## KSbO$_{3}$/SrTi$_{0.75}$Hf$_{0.25}$O$_{3}$ heterostructure (substrate: CaZrO$_{3}$(001))
an ML model of a dielectric-dependent hybrid+SOC results
remark: this method failed a lab check
hole barrier from the first layer into the second: -0.48 eV

## La$_{0.5}$Bi$_{0.5}$Al$_{0.25}$Sc$_{0.75}$O$_{3}$/KTaO$_{3}$ heterostructure (substrate: LaAl$_{0.75}$Y$_{0.25}$O$_{3}$(001))
an ML model of a dielectric-dependent hybrid+SOC results
remark: this method failed a lab check
hole barrier from the first layer into the second: 1.23 eV

## LaAlO$_{3}$/Ag$_{0.5}$Na$_{0.5}$SbO$_{3}$ heterostructure (substrate: LaGaO$_{3}$(001))
an ML model of a dielectric-dependent hybrid+SOC results
remark: this method failed a lab check
hole barrier from the first layer into the second: -0.65 eV

## Ag$_{0.5}$K$_{0.5}$NbO$_{3}$/CaTi$_{0.5}$Hf$_{0.5}$O$_{3}$ heterostructure (substrate: SrSn$_{0.5}$Ti$_{0.5}$O$_{3}$(001))
an ML model of a dielectric-dependent hybrid+SOC results
remark: this method failed a lab check
hole barrier from the first layer into the second: 0.62 eV

## PbTi$_{0.75}$Sn$_{0.25}$O$_{3}$/PbHfO$_{3}$ heterostructure (substrate: BiScO$_{3}$(001))
an ML model of a dielectric-dependent hybrid+SOC results
remark: this method failed a lab check
hole barrier from the first layer into the second: 0.03 eV

## β-Ga2O3/β-Al0.25In0.5Ga1.25O3 on β-AlGaO3(010)
an ML model of a dielectric-dependent hybrid+SOC results
remark: this method failed a lab check
hole barrier from the first layer into the second: -0.22 eV

## Ba$_{0.5}$Ca$_{0.5}$Hf$_{0.25}$Sn$_{0.75}$O$_{3}$/LaIn$_{0.5}$Ga$_{0.5}$O$_{3}$ heterostructure (substrate: YScO$_{3}$(001))
an ML model of a dielectric-dependent hybrid+SOC results
remark: this method failed a lab check
hole barrier from the first layer into the second: -0.70 eV

## KTaO$_{3}$/SrSn$_{0.75}$Hf$_{0.25}$O$_{3}$ heterostructure (substrate: AgSbO$_{3}$(001))
an ML model of a dielectric-dependent hybrid+SOC results
remark: this method failed a lab check
hole barrier from the first layer into the second: 0.37 eV

## β-AlIn0.5Ga0.5O3/β-In0.25Ga1.75O3 on β-Ga2O3(010)
an ML model of a dielectric-dependent hybrid+SOC results
remark: this method failed a lab check
hole barrier from the first layer into the second: -0.01 eV

## β-Al$_{1.25}$In$_{0.5}$Ga$_{0.25}$O$_{3}$/β-Al$_{1.25}$In$_{0.25}$Ga$_{0.5}$O$_{3}$ heterostructure (substrate: β-AlIn$_{0.5}$Ga$_{0.5}$O$_{3}$($\bar{2}$01))
an ML model of a dielectric-dependent hybrid+SOC results
remark: this method failed a lab check
hole barrier from the first layer into the second: 0.19 eV

## LaScO$_{3}$/Y$_{0.5}$La$_{0.5}$ScO$_{3}$ heterostructure (substrate: KTaO$_{3}$(001))
an ML model of a dielectric-dependent hybrid+SOC results
remark: this method failed a lab check
hole barrier from the first layer into the second: -0.01 eV

## Sr0.5Ca0.5TiO3/Ba0.5Sr0.5Hf0.25Ti0.75O3 on SrTiO3(001)
an ML model of a dielectric-dependent hybrid+SOC results
remark: this method failed a lab check
hole barrier from the first layer into the second: 0.12 eV

## Pb$_{0.5}$Ba$_{0.5}$HfO$_{3}$/BaTi$_{0.75}$Zr$_{0.25}$O$_{3}$ heterostructure (substrate: SrTiO$_{3}$(001))
an ML model of a dielectric-dependent hybrid+SOC results
remark: this method failed a lab check
hole barrier from the first layer into the second: 0.65 eV

## PbTiO$_{3}$/LaAlO$_{3}$ heterostructure (substrate: LaAlO$_{3}$(001))
an ML model of a dielectric-dependent hybrid+SOC results
remark: this method failed a lab check
hole barrier from the first layer into the second: 1.42 eV

## β-In$_{0.25}$Al$_{0.75}$GaO$_{3}$/β-AlGaO$_{3}$ heterostructure (substrate: β-Al$_{0.5}$Ga$_{1.5}$O$_{3}$($\bar{2}$01))
an ML model of a dielectric-dependent hybrid+SOC results
remark: this method failed a lab check
hole barrier from the first layer into the second: 0.29 eV

## LaInO$_{3}$/SrTiO$_{3}$ heterostructure (substrate: YGaO$_{3}$(001))
an ML model of a dielectric-dependent hybrid+SOC results
remark: this method failed a lab check
hole barrier from the first layer into the second: 0.08 eV